formula; method; remark; result
InGaSb (18.75% In)/In0.375Al0.625As0.75Sb0.25 heterojunction, strained to InAs (001); ML-HSE06+SOC; this method failed a lab check; E_c(In0.375Al0.625As0.75Sb0.25) - E_c(In0.1875Ga0.8125Sb) -0.02 eV
In0.5625Ga0.4375P0.9375Sb0.0625/In0.75Ga0.25P0.75Sb0.25 heterojunction, strained to Ge (110); ML-HSE06+SOC; this method failed a lab check; E_c(In0.75Ga0.25P0.75Sb0.25) - E_c(In0.5625Ga0.4375P0.9375Sb0.0625) -0.24 eV
In0.125Al0.375Ga0.5As0.125P0.875/AlGaP (56.25% Al) heterojunction, strained to Al0.25Ga0.75P (001); ML-HSE06+SOC; this method failed a lab check; E_c(Al0.5625Ga0.4375P) - E_c(In0.125Al0.375Ga0.5As0.125P0.875) -0.07 eV
InAlAs (43.75% In)/AlGaSb (56.25% Al) heterojunction, strained to GaSb (001); ML-HSE06+SOC; this method failed a lab check; E_c(Al0.5625Ga0.4375Sb) - E_c(In0.4375Al0.5625As) 0.70 eV
GaAs/Al0.3125Ga0.6875P on GaAs(110); ML-HSE06+SOC; this method failed a lab check; E_c(Al0.3125Ga0.6875P) - E_c(GaAs) 0.10 eV
AlGaN (18.75% Al)/In0.3125Al0.4375Ga0.25N heterojunction, strained to ZnO (0001); ML-HSE06+SOC; this method failed a lab check; E_c(In0.3125Al0.4375Ga0.25N) - E_c(Al0.1875Ga0.8125N) -0.52 eV
GaAsSb (37.5% Sb)/AlAsSb (62.5% Sb) heterojunction, strained to InP (001); ML-HSE06+SOC; this method failed a lab check; E_c(AlAs0.375Sb0.625) - E_c(GaAs0.625Sb0.375) 0.49 eV
In0.25Al0.75As0.625Sb0.375/InAlP (50% In) heterojunction, strained to GaAs (001); ML-HSE06+SOC; this method failed a lab check; E_c(In0.5Al0.5P) - E_c(In0.25Al0.75As0.625Sb0.375) -0.01 eV
Al0.625Ga0.375As0.4375Sb0.5625/GaAs0.5625Sb0.4375 on InP(001); ML-HSE06+SOC; this method failed a lab check; E_c(GaAs0.5625Sb0.4375) - E_c(Al0.625Ga0.375As0.4375Sb0.5625) -0.60 eV
InAlAs (68.75% In)/AlSb heterojunction, strained to InAs (001); ML-HSE06+SOC; this method failed a lab check; E_c(AlSb) - E_c(In0.6875Al0.3125As) 0.99 eV
InGaN (18.75% In)/In0.25Al0.3125Ga0.4375N heterojunction, strained to GaN (0001); ML-HSE06+SOC; this method failed a lab check; E_c(In0.25Al0.3125Ga0.4375N) - E_c(In0.1875Ga0.8125N) 0.22 eV
In0.1875Al0.8125Sb/Al0.25Ga0.75As0.125P0.875 on AlAs0.375Sb0.625(001); ML-HSE06+SOC; this method failed a lab check; E_c(Al0.25Ga0.75As0.125P0.875) - E_c(In0.1875Al0.8125Sb) -0.64 eV
AlAs/InAsP (62.5% P) heterojunction, strained to InP (110); ML-HSE06+SOC; this method failed a lab check; E_c(InAs0.375P0.625) - E_c(AlAs) -0.57 eV
Al0.75Ga0.25As0.25Sb0.75/AlSb heterojunction, strained to GaP0.1875Sb0.8125 (001); ML-HSE06+SOC; this method failed a lab check; E_c(AlSb) - E_c(Al0.75Ga0.25As0.25Sb0.75) -0.08 eV
In0.3125Ga0.6875As0.75Sb0.25/AlAs0.75Sb0.25 on InP(110); ML-HSE06+SOC; this method failed a lab check; E_c(AlAs0.75Sb0.25) - E_c(In0.3125Ga0.6875As0.75Sb0.25) 0.66 eV
InGaAs (50% In)/In0.125Al0.6875Ga0.1875As0.4375Sb0.5625 heterojunction, strained to GaSb (001); ML-HSE06+SOC; this method failed a lab check; E_c(In0.125Al0.6875Ga0.1875As0.4375Sb0.5625) - E_c(In0.5Ga0.5As) 1.07 eV
InGaAs (6.25% In)/InGaAs (12.5% In) heterojunction, strained to InP (110); ML-HSE06+SOC; this method failed a lab check; E_c(In0.125Ga0.875As) - E_c(In0.0625Ga0.9375As) -0.01 eV
AlAs/Al0.125Ga0.875P on GaAs(001); ML-HSE06+SOC; this method failed a lab check; E_c(Al0.125Ga0.875P) - E_c(AlAs) -0.09 eV
GaSb/Al0.5Ga0.5As0.375Sb0.625 on MgSe(001); ML-HSE06+SOC; this method failed a lab check; E_c(Al0.5Ga0.5As0.375Sb0.625) - E_c(GaSb) 0.11 eV
SiGe (37.5% Ge)/SiGe (65.625% Ge) heterojunction, strained to Si (001); ML-HSE06+SOC; this method failed a lab check; E_c(Si0.34375Ge0.65625) - E_c(Si0.625Ge0.375) 0.11 eV
InAlAs (25% In)/GaAsSb (50% Sb) heterojunction, strained to GaAs (001); ML-HSE06+SOC; this method failed a lab check; E_c(GaAs0.5Sb0.5) - E_c(In0.25Al0.75As) 0.03 eV
AlSb/GaAs0.8125Sb0.1875 on CdSe0.75Te0.25(110); ML-HSE06+SOC; this method failed a lab check; E_c(GaAs0.8125Sb0.1875) - E_c(AlSb) -1.44 eV
In0.6875Ga0.3125As/Zn0.4375Cd0.5625S0.4375Se0.5625 on Ge(110); ML-HSE06+SOC; this method failed a lab check; E_c(Zn0.4375Cd0.5625S0.4375Se0.5625) - E_c(In0.6875Ga0.3125As) 0.16 eV
In0.0625Al0.625Ga0.3125Sb/InAs heterojunction, strained to InAs (001); ML-HSE06+SOC; this method failed a lab check; E_c(InAs) - E_c(In0.0625Al0.625Ga0.3125Sb) -1.37 eV
SiGe (37.5% Ge)/SiGe (71.875% Ge) heterojunction, strained to Si0.25Ge0.75 (001); ML-HSE06+SOC; this method failed a lab check; E_c(Si0.28125Ge0.71875) - E_c(Si0.625Ge0.375) 0.35 eV
InGaAs (81.25% In)/MgTe heterojunction, strained to InP (001); ML-HSE06+SOC; this method failed a lab check; E_c(MgTe) - E_c(In0.8125Ga0.1875As) 1.42 eV
InGaSb (25% In)/InAlAs (87.5% In) heterojunction, strained to GaSb (001); ML-HSE06+SOC; this method failed a lab check; E_c(In0.875Al0.125As) - E_c(In0.25Ga0.75Sb) -0.63 eV
GaSb/AlAsSb (62.5% Sb) heterojunction, strained to AlSb (001); ML-HSE06+SOC; this method failed a lab check; E_c(AlAs0.375Sb0.625) - E_c(GaSb) 0.24 eV
Al0.375Ga0.625As0.4375Sb0.5625/Al0.5625Ga0.4375As0.3125Sb0.6875 heterojunction, strained to InAs (001); ML-HSE06+SOC; this method failed a lab check; E_c(Al0.5625Ga0.4375As0.3125Sb0.6875) - E_c(Al0.375Ga0.625As0.4375Sb0.5625) 0.29 eV
In0.5Al0.0625Ga0.4375As0.8125Sb0.1875/In0.8125Al0.1875As on InP(001); ML-HSE06+SOC; this method failed a lab check; E_c(In0.8125Al0.1875As) - E_c(In0.5Al0.0625Ga0.4375As0.8125Sb0.1875) -0.02 eV
AlGaSb (18.75% Al)/InAsSb (6.25% Sb) heterojunction, strained to In0.875Al0.125As (001); ML-HSE06+SOC; this method failed a lab check; E_c(InAs0.9375Sb0.0625) - E_c(Al0.1875Ga0.8125Sb) -1.11 eV
In0.75Al0.25As0.5P0.5/InAlP (87.5% In) heterojunction, strained to InP (001); ML-HSE06+SOC; this method failed a lab check; E_c(In0.875Al0.125P) - E_c(In0.75Al0.25As0.5P0.5) 0.06 eV